Fe3P (space group I-4), (110) surface / ML-RPBE / ΔE_C (RPBE) 2.3 eV
B<sub>13</sub>C<sub>2</sub>(0001) (R-3m)/LaAlO<sub>3</sub>(110) (Pm-3m) interface / ML-r2SCAN+rVV10 with HSE06 band edges (remark: this method failed a lab check) / Schottky barrier to the conduction band 0.8 eV
Au<sub>6</sub>TiMg (space group C2/m), (11-4) surface plane / ML-DFT (r2SCAN) / work function 4.7 eV
Ba<sub>63</sub>Se<sub>25</sub>Si<sub>12</sub> glass / ML-r2SCAN with HSE06's shift (remark: a learned potential made the glass; this method failed a lab check) / estimated E<sub>g</sub> (Tauc) 1.9 eV